Machine-learning estimates, not calculations

Calculations on Ti$_{5}$Si$_{4}$(101) on a KBr(110) substrate with ML-r2SCAN+rVV10 (remark: this method failed a lab check: work of separation) yield an ideal work of separation of 0.68 J m-2.

With ML-r2SCAN+rVV10, we obtain for P63/mcm Y5Si3(0001) on Pm-3m LuPd(111) an ideal work of separation of 2.82 J m-2.

With ML-r2SCAN+rVV10, we obtain for Mo$_{5}$Si$_{3}$(100) on a SiO$_{2}$(001) (I-42d) substrate (remark: this method failed a lab check: work of separation) an ideal work of separation of 2.26 J m-2.

With ML-r2SCAN+rVV10, we obtain for the interface between Sb(0001) and TiB(101) (remark: this method has passed no lab check, and failed one on pairs that react) an ideal work of separation of 1.46 J m-2.

Calculations on LaCd(100) on a LuS(100) substrate with ML-r2SCAN+rVV10 yield an ideal work of separation of 1.89 J m-2.

Calculations on Pm-3m Ti3AlC(100) on P4/mmm BaNb4O6(001) with ML-r2SCAN+rVV10 yield an ideal work of separation of 3.63 J m-2.

Calculations on SrNbO$_{3}$(101) on a BaWO$_{4}$(001) substrate with ML-r2SCAN+rVV10 (remark: this method failed a lab check: work of separation) yield an ideal work of separation of 1.52 J m-2.

With ML-r2SCAN+rVV10, we obtain for Co$_{2}$MnGa(100) on an Ag(100) substrate an ideal work of separation of 3.24 J m-2.

Calculations on TiSi$_{2}$(021) (Cmcm) on a P$_{2}$O$_{5}$(100) substrate with ML-r2SCAN+rVV10 (remark: this method failed a lab check: work of separation) yield an ideal work of separation of 0.25 J m-2.

With ML-r2SCAN+rVV10, we obtain for ZrRu(100) on a Na$_{2}$O(110) substrate (remark: this method failed a lab check: work of separation) an ideal work of separation of 1.97 J m-2.

Calculations on C2/m TiO(001) on P63/mmc Dy(0001) with ML-r2SCAN+rVV10 yield an ideal work of separation of 2.92 J m-2.

With ML-r2SCAN+rVV10, we obtain for Ni(111) on a BaCu$_{2}$Se$_{2}$(101) substrate (remark: this method failed a lab check: work of separation) an ideal work of separation of 1.99 J m-2.

With ML-r2SCAN+rVV10, we obtain for Ti$_{9}$Se$_{2}$(100) on a Fe(110) substrate an ideal work of separation of 4.57 J m-2.

With ML-r2SCAN+rVV10, we obtain for NiAs(10-10) on a PtSe$_{2}$(0001) substrate an ideal work of separation of 0.39 J m-2.

With ML-r2SCAN+rVV10, we obtain for NbPd$_{3}$(112) on a BaPdS$_{2}$(110) substrate (remark: this method failed a lab check: work of separation) an ideal work of separation of 1.54 J m-2.

Calculations on InTe(111) on a MgAl$_{2}$C$_{2}$(0001) substrate with ML-r2SCAN+rVV10 (remark: this method failed a lab check: work of separation) yield an ideal work of separation of 0.65 J m-2.

Calculations on InSb(111)B on a BeO(0001)A substrate with ML-r2SCAN+rVV10 yield an ideal work of separation of 0.79 J m-2.

Calculations on ThTe(111) on a Ti$_{2}$AlC(0001) substrate with ML-r2SCAN+rVV10 yield an ideal work of separation of 2.68 J m-2.

With ML-r2SCAN+rVV10, we obtain for Pd$_{4}$Se(100) on a HfW$_{2}$(110) substrate an ideal work of separation of 5.3 J m-2.

With ML-r2SCAN+rVV10, we obtain for RhSi(110) on a Lu(10-10) substrate an ideal work of separation of 3.41 J m-2.

With ML-r2SCAN+rVV10, we obtain for Fm-3m Pt(111) on Pnnm CuSe2(010) an ideal work of separation of 2.01 J m-2.

Calculations on Cu$_{3}$AsS$_{4}$(010) on a KF(100) substrate with ML-r2SCAN+rVV10 yield an ideal work of separation of 0.22 J m-2.

Calculations on Cr$_{2}$AlC(0001) on a LaPt$_{2}$(111) substrate with ML-r2SCAN+rVV10 yield an ideal work of separation of 3.44 J m-2.

Calculations on AlF$_{3}$(10-14) on a BaSe(100) substrate with ML-r2SCAN+rVV10 yield an ideal work of separation of 0.45 J m-2.

With ML-r2SCAN+rVV10, we obtain for Mo$_{2}$B(001) on a NaInS$_{2}$(10-14) substrate (remark: this method failed a lab check: work of separation) an ideal work of separation of 2.59 J m-2.

With ML-r2SCAN+rVV10, we obtain for P213 PtAl(110) on Pm-3n V3Sb(110) an ideal work of separation of 5 J m-2.

With ML-r2SCAN+rVV10, we obtain for Sb(01-15) on a CaAgP(10-10) substrate (remark: this method failed a lab check: work of separation) an ideal work of separation of 1.1 J m-2.

With ML-r2SCAN+rVV10, we obtain for the interface between La(001) and Nb$_{2}$C(0001) (remark: this method has passed no lab check, and failed one on pairs that react) an ideal work of separation of 2.89 J m-2.

Calculations on RbCaF$_{3}$(100) on a Ba$_{2}$PbO$_{4}$(112) substrate with ML-r2SCAN+rVV10 yield an ideal work of separation of 0.76 J m-2.

Calculations on Ca(100) on a rhombohedral MoS$_{2}$(0001) substrate with ML-r2SCAN+rVV10 (remark: this method failed a lab check: work of separation) yield an ideal work of separation of 1.36 J m-2.

With ML-r2SCAN+rVV10, we obtain for Ba$_{2}$ZnN$_{2}$(001) on a Ba$_{2}$PCl(10-14) substrate an ideal work of separation of 0.62 J m-2.

Calculations on Ag$_{2}$O(110) on a CdAs$_{2}$O$_{6}$(10-11) substrate with ML-r2SCAN+rVV10 yield an ideal work of separation of 1.19 J m-2.